Estimates from a network trained on simulations for materials that may not exist (not calculations)

| Crystal | Space group | System | Method | Remark | Result |
|---|---|---|---|---|---|
| tetragonal Ir1 O6 Pt1 Ti1 | P4_2nm | - | ML-DFT-r2SCAN | - | Fermi-level DOS including spin-orbit effects 0.19 per eV per atom |
| P21/m HfS3(001) on Fm-3m CrN(100) | - | - | ML-r2SCAN+rVV10 with HSE06 band edges | - | conduction band offset of the film with respect to the substrate -0.5 eV |
| tetragonal Ag2 Cu1 P1 Se4 | I-4 | Ga interstitial defect | ML-r2SCAN, against HSE06's band edges | - | depth ΔE of the deepest defect level from the closer of E_c and E_v 0.43 eV |
| tetragonal Al5 Co1 Mg2 Ni2 | P-4m2 | - | ML-DFT-r2SCAN | - | degree of transport spin polarisation 22 % |
| hexagonal Ge2 Hg1 P2 Sb2 Zn1 | P6_3mc | - | ML-r2SCAN+rVV10 | - | zero-point vibrational energy 32 meV per atom |
| In0.4375Al0.5625As0.875P0.125/CdSe on GaP(001) | - | - | ML-HSE06 + spin-orbit coupling | - | estimated bandgap of the second layer 1.1 eV |
| tetragonal Br5 K2 Se1 Ta1 | I4mm | - | ML-r2SCAN+rVV10 | - | E_coh (SOC) 3.5 eV atom⁻¹ |
| orthorhombic Ho1 In1 S3 | Pnma | at a temperature of 300 K | ML-DFT-r2SCAN | - | thermal-conductivity-weighted median phonon group velocity 2.0 km/s |
| melt-quenched amorphous Nb17.2Hf9.4La4.7O68.8 | - | - | ML-r2SCAN with HSE06's shift | a learned potential made the glass; this method failed a lab check | refractive index at 633 nm 2.13 |
| monoclinic Pd2 Pt2 Sn1 | C2/m | - | ML-DFT-r2SCAN | - | Debye velocity 2.0 km/s |
| tetragonal Ga1 Te2 Zr1 | I4/mmm | neutral missing Ga atom | ML-DFT-r2SCAN | - | change in total cell magnetization due to one vacancy 0.00 μ_B |
| orthorhombic Au1 Na2 P1 | Cmcm | at a temperature of 300 K | ML-DFT-r2SCAN | - | median mean free path of heat-carrying phonons 13 nm |
| hexagonal Al9 Eu5 Li6 | P-6m2 | - | ML-DFT-r2SCAN | - | magnetic polarization J 0.08 T |
| Mn3NIr12 | P4/mmm | - | ML-DFT-r2SCAN | - | estimated fundamental gap including spin–orbit effects 0.0 eV |
| monoclinic Au2 O14 Pb5 Pd3 | P2/c | - | ML-DFT-r2SCAN | - | energy offset between the first and second valence bands 0.02 eV |
| hexagonal Mg1 Ni4 S5 | P6_3/mmc | - | ML-r2SCAN and r2SCAN+rVV10 | - | optical index n 3.3 |